Surrogate-model predictions

crystal, space group, case, method, result
4H-silicon carbide, P6₃mc, substitutional Mo on the Si site neighboring a Mn interstitial, estimated HSE06, association energy for (Mo_Si–Mnᵢ)⁰ from Mo_Si⁰ + Mnᵢ⁰ (positive if bound) 1.24 eV
zinc-blende SiGe, F-43m, "substitutional F on the Ge site neighboring substitutional P on the Ge site, ordered alloy phase", ML-estimated HSE06, association energy for (F_Ge–P_Ge)⁰ from F_Ge⁻ + P_Ge⁺ (positive if bound) 0.92 eV
C, Fd-3m, Si on C's site next to interstitial Co, surrogate HSE06, association energy for (Si_C–Coᵢ)⁻ from Si_C⁰ + Coᵢ⁻ (positive if bound) 0.75 eV
wurtzite aluminum nitride, -, substitutional Ga on the Al site neighboring substitutional Sb on the Al site, ML-predicted HSE06, association energy for Fermi energy at the valence band edge (positive if bound) 0 eV